According to ML-DFT-r2SCAN, a neutral O vacancy in Ba3Ag2O2 (Pnma) (O-rich) has a defect formation enthalpy ΔH_f of 5.2 eV.
At the ML-r2SCAN+rVV10 level, the point defect v_Se⁰ in In₃Cd₂Na₃Se₈ (No. 81) (selenium-rich environment) shows a defect formation enthalpy ΔH_f of 2.3 eV.